Machine-learning estimates, not calculations

| Compound | Method | Remark | Result |
|---|---|---|---|
| TaNi2(001) [I4/mmm]/Rh2P(110) [Fm-3m] interface | ML-r2SCAN+rVV10 | - | separation work 3.77 J/m2 |
| Ag3Sn(100) [Pmmn]/CuAl2(101) [I4/mcm] interface | ML-r2SCAN+rVV10 | - | separation work 1.85 J/m2 |
| P63/mmc Ti3SiC2(0001) on Fm-3m Co2MnSi(111) | ML-r2SCAN+rVV10 | - | separation work 5.03 J/m2 |
| Pm-3m VIr3(110) on Pnnm OsSb2(110) | ML-r2SCAN+rVV10 | this method failed a lab check: work of separation | separation work 2.94 J/m2 |
| Ir3Si(110) [I4/mcm]/ZrSi2(021) [Cmcm] interface | ML-r2SCAN+rVV10 | - | separation work 5.03 J/m2 |
| Pt3Ge2(001) [Pnma]/Cr5B3(112) [I4/mcm] interface | ML-r2SCAN+rVV10 | - | separation work 3.32 J/m2 |
| BaTiO3(010) [Amm2]/BaCu2O2(001) [I4_1/amd] interface | ML-r2SCAN+rVV10 | - | separation work 0.91 J/m2 |
| α-cristobalite-type SiO2(001)–Hf(0001) interface | ML-r2SCAN+rVV10 | this method failed a lab check: a work of adhesion's change between two substrates | ideal work of separation (W_sep) 3.09 J/m2 |
| WB2(10-12) [P6_3/mmc]/LuPO4(110) [I4_1/amd] interface | ML-r2SCAN+rVV10 | this method failed a lab check: work of separation | separation work 0.93 J/m2 |
| ScPt(110) [Pm-3m]/TiIr3(100) [Pm-3m] interface | ML-r2SCAN+rVV10 | - | separation work 4.18 J/m2 |
| BaMoO3(110) [Pm-3m]/Sr3GeO(100) [Pnma] interface | ML-r2SCAN+rVV10 | this method failed a lab check: work of separation | separation work 1.02 J/m2 |
| Cr(100) [Im-3m]/WB2(0001) [P6_3/mmc] interface | ML-r2SCAN+rVV10 | - | separation work 4.48 J/m2 |
| Ca2Ge(011) [Pnma]/RbTmO2(10-14) [R-3m] interface | ML-r2SCAN+rVV10 | - | separation work 1 J/m2 |
| Mo5Si3(101) [I4/mcm]/LaAlO3(0001) [R-3c] interface | ML-r2SCAN+rVV10 | this method failed a lab check: work of separation | separation work 1.67 J/m2 |
| BaNbO3(100) [Pm-3m]/RuS2(100) [Pa-3] interface | ML-r2SCAN+rVV10 | this method failed a lab check: work of separation | separation work 2.06 J/m2 |
| ScPO4(100)–Be(0001) interface | ML-r2SCAN+rVV10 | this method failed a lab check: a work of adhesion's change between two substrates | ideal work of separation (W_sep) 0.5 J/m2 |
| Ni5Ge3(110) [C2]/ScCl3(0001) [R-3] interface | ML-r2SCAN+rVV10 | this method failed a lab check: work of separation | separation work 0.45 J/m2 |
| SnO2(101)–Sb(0001) interface | ML-r2SCAN+rVV10 | this method failed a lab check: a work of adhesion's change between two substrates | ideal work of separation (W_sep) 0.64 J/m2 |
| TiGa3(101) [I4/mmm]/Cu3Ge(100) [Pmmn] interface | ML-r2SCAN+rVV10 | - | separation work 2.55 J/m2 |
| Pm-3m TmAu(100) on I4/mmm TiAl3(101) | ML-r2SCAN+rVV10 | - | separation work 3.11 J/m2 |
| Pnma IrSi(010) on P63/mmc La(0001) | ML-r2SCAN+rVV10 | - | separation work 3.62 J/m2 |
| Ti5Te4(100) [I4/m]/Au(111) [Fm-3m] interface | ML-r2SCAN+rVV10 | - | separation work 0.88 J/m2 |
| PbSe(110) [Fm-3m]/Bi2Sn2O7(110) [Fd-3m] interface | ML-r2SCAN+rVV10 | - | separation work 0.41 J/m2 |
| Ni(100) [Fm-3m]/LuVO4(110) [I4_1/amd] interface | ML-r2SCAN+rVV10 | this method failed a lab check: work of separation | separation work 1.45 J/m2 |